Hf2ZnO [Cmcm], neutral zinc vacancy (VZn), zinc-rich environment; ML-r²SCAN; ΔEf: 2.07 eV
C3H8ON2 [P4/mmm], (111) surface, from the bulk band edges; ML-HSE06; ionisation energy: 6.39 eV
BeZn2Ge3As6 [P1]; ML-r2SCAN+rVV10; Tr(κL)/3 of the isotopically pure material at 300 K (BTE, r2SCAN functional): 21.7 W m-1 K-1
C2SnO6 [P-31m]; ML-r²SCAN; ε∞ (r2SCAN): 3.20
Ca4MnTe5 [R3m]; ML-r²SCAN; hole effective mass mh*: 2.67 mₑ
ZrGaPt4 [P21/m]; ML-PBEsol + spin-orbit coupling; ρ(300 K): 32.3 μΩ-cm
Ge17As13S51Te19 glass; ML-r2SCAN+D3 (remark: a learned potential made the glass); estimated electronic gap not counting tail states: 1.72 eV
amorphous Hf17Te71Se12; ML-r2SCAN+rVV10 (remark: a learned potential made the glass); modulus of elasticity: 23.4 GPa
MoPt [P4/nmm]; ML-r²SCAN; enthalpy of formation: -0.24 eV atom⁻¹
34.1Al2O3-45SiO2-20.9La2O3 glass (mol%); an ML model of a learned potential; density ρ: 3.80 g/cm^3
Ge43As18Te28S11 glass; ML-r2SCAN+rVV10 (remark: a learned potential made the glass); modulus of elasticity: 33.0 GPa
Os(0001) on a cuprite-type Cu2O(111) substrate; ML-r2SCAN+rVV10 with HSE06 band edges; Schottky barrier height for electrons: 1.08 eV